These calculated values have been blurred a little, so none is exact.

Approximate DFT-HSE06 | a F–F defect pair (F_{O}–F_{O}) in β-gallium sesquioxide | pairing energy (neutral pair from neutral constituents, > 0 is attractive) | -0.03 eV
The pairing energy (neutral pair from neutral constituents, > 0 is attractive) that approximate DFT-HSE06 assigns to a Si–H defect pair (Si_{Hf}–H_{i}) in monoclinic hafnium(IV) oxide (P2_1/c, No. 14) is 1.54 eV.
We consider Ge on Y's site next to interstitial O in cubic Y2O3 (Ia-3), for which the approximate DFT-HSE06 pairing energy (neutral pair from neutral constituents, > 0 is attractive) is 2.3 eV.
If approximate DFT-HSE06 is used for a Mo–Zn defect pair (Mo_{In}–Zn_{In}) in c-diindium trioxide, the resulting pairing energy (neutral pair from neutral constituents, > 0 is attractive) is 2.37 eV.
[approximate DFT-HSE06] The pairing energy (neutral pair from neutral constituents, > 0 is attractive) for a Mg–H defect pair (Mg_{Ti}–H_{i}) in anatase (titanium(IV) oxide) is 2.4 eV.
Applied to a Si–Sr defect pair (Si_{Zr}–Sr_{Zr}) in m-zirconium(IV) oxide (remark: the host may rearrange around Si_Zr–Sr_Zr(0); the host may rearrange around Sr_Zr(0)), approximate DFT-HSE06 gives the pairing energy (neutral pair from neutral constituents, > 0 is attractive) as 1.6 eV.
As for a Ti–Zn defect pair (Ti_{Ga}–Zn_{Ga}) in beta-gallium sesquioxide (C2/m, No. 12), the pairing energy (neutral pair from neutral constituents, > 0 is attractive) with approximate DFT-HSE06 comes out at about 2.96 eV.
Checked the approximate DFT-HSE06 pairing energy (neutral pair from neutral constituents, > 0 is attractive) for Ge on Al's site next to a vacancy of Al in wurtzite AlN (P63mc) (remark: v_Al can rearrange into a lower defect) and got 4.3 eV.
The table lists the approximate DFT-HSE06 pairing energy (neutral pair from neutral constituents, > 0 is attractive) for Sr on Hf's site next to Ta on Hf's site in HfZrO4 (Pc, an ordered alloy) as 4.3 eV.
